{"compound": "Rh(Tl) alloy at 450 K", "method": "ML-r2SCAN", "free energy of solute segregation to grain boundaries [eV]": -0.83}
{"compound": "monoclinic Cu2ZnSiSe2S2", "space_group": "C2, No. 5", "system": "T = 300 K", "method": "ML-r2SCAN", "κ_L (isotopically pure) [W/mK]": 5.7}
{"compound": "a-Ti0.6Ga0.4O1.31N0.33/GaN heterojunction", "method": "ML-r²SCAN with hybrid band edges", "remark": "a learned potential made the glass; this method failed a lab check", "electron barrier height [eV]": 0.67}
{"compound": "Y2Ag3SbSe6", "space_group": "C2/m", "method": "ML-r2SCAN", "heat of formation [eV atom⁻¹]": -0.98}
{"compound": "34.6In2O3–46.2TiO2–19.2La2O3 glass (mol%)", "method": "ML-r²SCAN with HSE06's shift", "remark": "a learned potential made the glass; this method failed a lab check", "estimated E_g (Tauc) [eV]": 3.98}
{"compound": "Os(0001) on a Sr2TiO4(001) substrate", "method": "ML-r²SCAN+rVV10", "remark": "this method failed a lab check", "ideal work of separation [J/m2]": 1.00}
{"compound": "P21/m PbTi3O7(100) on I-42d CuAlS2(110)", "method": "ML-r²SCAN+rVV10 with HSE06 band edges", "hole barrier from the film into the substrate [eV]": -1.16}
{"compound": "Ge26Te31Se43 glass", "method": "ML-r²SCAN with HSE06's shift", "remark": "a learned potential made the glass; this method failed a lab check", "estimated E_g (Tauc) [eV]": 1.03}
{"compound": "Zn2InFe3Ag6", "space_group": "P4mm", "method": "ML-r2SCAN", "bare plasma frequency ω_pl [eV]": 5.77}
{"compound": "amorphous Zr72Ta24Nb4 oxide", "method": "ML-r²SCAN+rVV10", "remark": "a learned potential made the glass", "energy of formation [eV atom⁻¹]": -3.47}
{"compound": "Ba(110) on a KMgF3(110) substrate", "method": "ML-r²SCAN+rVV10", "remark": "this method failed a lab check", "ideal work of separation [J/m2]": 0.59}
{"compound": "Immm Na2PtO2(001) on R-3m Ca2PI(10-14)", "method": "ML-r²SCAN+rVV10 with HSE06 band edges", "hole barrier from the film into the substrate [eV]": -0.79}